All values below are estimates from a machine-learned model of what the named method would give, not calculations or measurements. Some random noise has been added.

Question: For Ru(0001)/Nb2O5(111) (B-type pentoxide structure) with S at 9.9 atoms per nm² between film and substrate (remark: this method failed a lab check: a work of adhesion's change between two substrates), what is the relaxed interfacial work of separation in ML-predicted r2SCAN+rVV10? Answer: 0.4 J/m².
What does ML-predicted r2SCAN give for the relaxed work of separation of the Au(111)/Mo-ended rhombohedral MoB2-type MoB2(0001) stack with 1.1e15 atoms/cm² of Ti between the layers (remark: not checked against measurements)? 4.1 J/m².
Our ML-predicted r2SCAN+rVV10 estimate of the relaxed interfacial work of separation for Ag(111) bonded to Hf-ended aluminium diboride-type HfB2(0001) with C at a coverage of 0.44 ML in between (remark: this method has passed no lab check, and failed one on pairs that react) is about 2.3 J/m².
Evaluating the relaxed work of separation for the Ag(111)/SrO-ended cubic perovskite-type SrTiO3(001) stack with an amount of O equivalent to 1.00 ML between the layers (remark: this method failed a lab check: a work of adhesion's change between two substrates) with ML-predicted r2SCAN+rVV10 gives 1.22 J/m2.
